Estimates for ideal, clean interfaces

- film of VTc(111) on Sn(110): estimated r2SCAN+rVV10 work of separation 3.47 J/m²
- Pmmn TaNi3(001) on Pm-3m ThTe(110): estimated r2SCAN+rVV10 work of separation 2.94 J/m²
- film of CoGe2(110) on PdTe(10-10): estimated r2SCAN+rVV10 work of separation 1.74 J/m²
- film of GaAs(111)A on KSmS2(0001): estimated r2SCAN+rVV10 work of separation 0.34 J/m²